Estimates, from a fitted model

For each compound: ML-estimated energy gap [eV]; ML-estimated static dielectric constant; ML-estimated formation enthalpy per atom [eV/atom]; ML-estimated Debye temperature [K]
Bi3AsO5Br2 is 2.7 28 -1.3 192
Bi2Zn2SiO7 is 3.1 23 -1.9 328
K2Cu2P2Se6 is 1.9 10 -0.59 182
MnTaNO2 is 1.9 32 -2.1 419
TlV(AgS2)2 (Ama2, #40) is 1.4 11 -0.48 159
CaTlCrO4 is 2.0 14 -2.2 327
Cs2TeBr4.8I1.2 (Fm-3m) is 1.9 8 -1.1 118
AgAsNb2S10 is 1.7 11 -0.55 238